# Neural-network predictions for possibly hypothetical materials

| compound | space group | theory | formation energy [eV per atom] |
|---|---|---|---|
| K$_{2}$O$_{6}$PbU | Fm$\bar{3}$m, No. 225 | ML-r2SCAN | -2.29 |
| AgMn$_{2}$O$_{4}$ | Pmmn, No. 59 | ML-r2SCAN+U | -1.58 |
| Ga$_{2}$KPt | P$\bar{3}$m1, No. 164 | ML-r2SCAN | -0.48 |
| In$_{12}$Ti$_{3}$Zr | R3m, No. 160 | ML-r2SCAN | -0.18 |